| compound | functional | work per unit area to rigidly separate the interface [J m-2] |
|---|---|---|
| single-layer ZrNCl in contact with Cr(100) | ML-r2SCAN+rVV10 | 1.4 |
| single-layer PdS$_2$ in contact with Au(110) | ML-r2SCAN+rVV10 | 0.8 |
| monolayer MoSe2 on Ir(111) | ML-r2SCAN+rVV10 | 1.2 |
| monolayer MoS2 on As(01-12) | ML-r2SCAN+rVV10 | 0.4 |
| monolayer MoTe2 on Sb(01-12) | ML-r2SCAN+rVV10 | 0.4 |
| monolayer HfS2 on RuAl(110) | ML-r2SCAN+rVV10 | 1.6 |
| monolayer HfS2 on NbN(100) | ML-r2SCAN+rVV10 | 1.5 |
| single-layer MoSe$_2$ in contact with PdBi$_2$ | ML-r2SCAN+rVV10 | 0.4 |
| single-layer InSe in contact with W(100) | ML-r2SCAN+rVV10 | 5.0 |
| single-layer BiOBr in contact with VS$_2$ | ML-r2SCAN+rVV10 | 0.2 |
| single-layer PtTe$_2$ in contact with NbS$_2$ | ML-r2SCAN+rVV10 | 0.4 |
| monolayer antimonene on TiSe2 | ML-r2SCAN+rVV10 | 0.3 |
| single-layer GeS in contact with Rh(111) | ML-r2SCAN+rVV10 | 2.5 |
| single-layer SnS in contact with CoSi$_2$(110) | ML-r2SCAN+rVV10 | 1.5 |
| single-layer GeSe in contact with Ag(110) | ML-r2SCAN+rVV10 | 1.0 |
| monolayer PdSe2 on Mg(0001) | ML-r2SCAN+rVV10 | 3.4 |
| single-layer TiS$_3$ in contact with Pt(100) | ML-r2SCAN+rVV10 | 2.2 |
| single-layer PdSe$_2$ in contact with Cu(111) | ML-r2SCAN+rVV10 | 1.9 |
| monolayer SnSe2 on As(01-12) | ML-r2SCAN+rVV10 | 0.4 |
| monolayer PtS2 on Pd(110) | ML-r2SCAN+rVV10 | 1.9 |
| single-layer WSi$_2$N$_4$ in contact with Mo(110) | ML-r2SCAN+rVV10 | 0.9 |
| single-layer MoSi$_2$N$_4$ in contact with CuZn(110) | ML-r2SCAN+rVV10 | 0.4 |
| monolayer PbI2 on Ru(11-20) | ML-r2SCAN+rVV10 | 1.8 |
| single-layer MoSSe (S side down) in contact with Ru(0001) | ML-r2SCAN+rVV10 | 1.7 |